Rough figures, taken from calculations and perturbed at random

o-HfO2 [Pca21, No. 29], scandium–yttrium defect pair (Sc_Hf–Y_Hf) by approximate hybrid DFT (HSE06) (remark: the host may rearrange around Sc_Hf–Y_Hf(0)) -> binding energy for neutral defects (isolated defects minus complex) 0.19 eV
alpha-Al2O3 [R-3c], C on Al's site next to C on O's site by approximate hybrid DFT (HSE06) (remark: C_Al–C_O(+5) may not be converged; the host may rearrange around C_Al–C_O(+5); C_O(+4) may not be converged; a level of C_Al–C_O may be missing) -> binding energy for C_Al[+] + C_O[4+] ⇌ (C_Al–C_O)[5+] (isolated defects minus complex) 3.01 eV